Machine-learning estimates, not calculations

According to ML-estimated HSE06, a single O vacancy in the first coordination shell of P occupying one Al site in α-Al2O3 has a binding energy of the complex formed via P_Al(-3) + v_O(0) → P_Al–v_O(-3) of 2.64 eV.

At the surrogate HSE06 level, the Te_Si-Mn_i complex in silicon shows a binding energy for E_F pinned at the valence band's top of -0.88 eV.

At the ML-estimated HSE06 level, Zr at a site normally held by Ga in the first coordination shell of Co at an interstitial site in alpha-GaN shows a binding energy (positive if they attract) (between neutral defects) of -0.08 eV.

At the estimated HSE06 level, the first-neighbour pair formed by Ti substituting for Ga and the Fe-on-Ga substitution in beta-Ga2O3 in C2/m shows a neutral-state association energy of 0.29 eV.